Surrogate-model predictions

When Nb replacing a Hf atom beside In substituting for Hf in monoclinic HfO2 is calculated with ML-estimated HSE06 (remark: shallow levels aren't counted), the ε(+1/0) referenced to the valence band edge is 0.35 eV.

When a S atom occupying a C site beside S on the C site in 4H-SiC [P63mc] is calculated with ML-predicted HSE06, the binding energy (positive if they attract) (S_C(0) + S_C(+1) → S_C–S_C(+1)) is 0.33 eV.

We ran estimated HSE06 on the As_Ga-V_O complex in β-Ga2O3 (remark: shallow levels aren't counted) and found that its transition level for +2/0 relative to the VBM is 2.95 eV.

When Mg on Ga's site next to interstitial H in InGaZnO4 [P2/m] (an ordered alloy) is calculated with ML-HSE06, the binding energy at E_F = the conduction band's bottom is 0.63 eV.